Machine-learning estimates, not calculations

With ML-HSE06, we obtain for beryllium at an interstitial site adjacent to a phosphorus substitutional on magnesium in MgO (magnesia) a complex binding energy (positive if bound) for E<sub>F</sub> at midgap of 0.19 eV.